Values estimated by a neural network for real and hypothetical materials (not first-principles results).

Compound	Theory	Interface energy per unit area [J/m^2]
ZnSe(001)–NiSb interface	ML-r2SCAN	0.98
Si(001)–PtGe2 interface	ML-r2SCAN	0.47
c-BN(110)–TiGe2 interface	ML-r2SCAN	3.01
diamond(001)–Ti5Sn3 interface	ML-r2SCAN	3.01
diamond(111)–CuS interface	ML-r2SCAN	3.47
GaAs(110)–Rh2P interface	ML-r2SCAN	0.97
β-Ga2O3(100)–VP interface	ML-r2SCAN	1.10
β-Ga2O3(100)–Ta2AlC interface	ML-r2SCAN	-1.23
AlGaAs2(001)–ScNi2 interface	ML-r2SCAN	0.23
CoGa3 on BP(001)	ML-r2SCAN	1.12
c-BN(110)–MoRh3 interface	ML-r2SCAN	4.03
CdSe(0001)–Ca3Au interface	ML-r2SCAN	-2.83
6H-SiC(0001)–Hf3Si2 interface	ML-r2SCAN	1.80
InAlP2(110)–Re2P interface	ML-r2SCAN	1.45
CdS(0001)–CoSn2 interface	ML-r2SCAN	0.35
SiGe(001)–Co2Si interface	ML-r2SCAN	1.08
AlGaN2(10-10)–HfSi interface	ML-r2SCAN	1.02
InGaAs2(001)–Sc3In interface	ML-r2SCAN	-1.59
ScCo on GaN(10-10)	ML-r2SCAN	0.15
Si(111)–Ti2Pd3 interface	ML-r2SCAN	-0.18
Si(111)–IrO2 interface, with segregated Ir	ML-r2SCAN	-4.79
Ge(110)–Zr3Ga2 interface	ML-r2SCAN	-0.18
β-Ga2O3(001)–ZrPd3 interface	ML-r2SCAN	0.49
Ga2AsP(001)–ErPt2 interface	ML-r2SCAN	0.41